crystal & functional & electron barrier height [eV] \\
\hline
gallium (010)/copper aluminum oxide (01−12) (delafossite structure) interface & ML-r2SCAN+rVV10 with HSE06 band edges & 1.73 \\
tungsten (110)/tin dioxide (110) (rutile structure) interface & ML-r2SCAN+rVV10 with HSE06 band edges & -0.35 \\
strontium (111)/magnesium oxide (001) (rock salt structure) interface & ML-r2SCAN+rVV10 with HSE06 band edges & 2.13 \\
cobalt (0001)/calcium tungstate (001) (scheelite structure) interface & ML-r2SCAN+rVV10 with HSE06 band edges & 1.36 \\
titanium aluminide (101)/lanthanum scandate (001) (orthorhombic perovskite structure) interface & ML-r2SCAN+rVV10 with HSE06 band edges & 1.49 \\
molybdenum (110)/Pb-terminated lead titanate (100) (tetragonal perovskite structure) interface & ML-r2SCAN+rVV10 with HSE06 band edges & 0.69 \\
Zn(0001) on LiYF4(112) (scheelite structure) & ML-r2SCAN+rVV10 with HSE06 band edges & 3.82 \\
silver (111)/sodium fluoride (110) (rock salt structure) interface & ML-r2SCAN+rVV10 with HSE06 band edges & 3.86 \\
CuPd (110)/lithium gallate (010) (β-NaFeO2 structure) interface & ML-r2SCAN+rVV10 with HSE06 band edges & 1.99 \\
CuAu (101)/Li-terminated lithium aluminate (101) (γ-LiAlO2 structure) interface & ML-r2SCAN+rVV10 with HSE06 band edges & 3.20 \\
CuAu(101) on CaCO3(10−14) (calcite structure) & ML-r2SCAN+rVV10 with HSE06 band edges & 4.04 \\
copper (111)/titanium dioxide (100) (rutile structure) interface & ML-r2SCAN+rVV10 with HSE06 band edges & 0.28 \\